Surrogate-model predictions:

Calculations on non-crystalline 63.5TeO2–32.3TiO2–4.2K2O (mol%) with ML-r2SCAN with HSE06's shift (remark: a learned potential made the glass; this method failed a lab check) yield an estimated Tauc gap of 3.56 eV.
With ML-GGA-PBEsol, we obtain for Nb15SiB16 (Cmm2) a phonon-limited resistivity at 300 K of 13.2 μΩ cm.
Calculations on amorphous Hf49Sr24Al16Mg11 oxynitride with 22% N with ML-r²SCAN (remark: a learned potential made the glass) yield a static dielectric constant of 15.5.
Calculations on Ba3InRu2O9 (P-3m1) with ML-r²SCAN yield an estimated band gap of 0.00 eV.
With ML-r2SCAN with HSE06 band edges, we obtain for F at the Se position (F_Se) in Mg6Se5S (C2/m) (remark: further charges may be stable) a transition level above valence band (+1/0) of 2.77 eV.
Calculations on Pt6RhMo (C2/m) with ML-r²SCAN yield a plasma frequency of 3.86 eV.
With ML-r²SCAN, we obtain for ordered Mg0.5Zn2.5Os (Amm2) an estimated band gap of 0.00 eV.
Calculations on GaHg2LiO4 (I-42m) (temperature: 300) with ML-r2SCAN+rVV10 yield a mean lattice thermal conductivity with one isotope of each element at 300 K by the Boltzmann equation in r2SCAN of 1.57 W/(m K).